In2 Mn5 Ta1 (I4/mmm) by ML-r²SCAN -> ε<sub>2</sub>^inter(3 eV) 15.1
In1 Pt3 Sb2 (Cmcm) by ML-r²SCAN -> ε<sub>2</sub>^inter(3 eV) 9.7
Ag2 Be2 Lu2 Pd3 (P2/m) by ML-r²SCAN -> ε<sub>2</sub>^inter(3 eV) 8.8
Au1 Ir4 La3 Mg2 Si6 (R3m) by ML-r²SCAN -> ε<sub>2</sub>^inter(3 eV) 11.1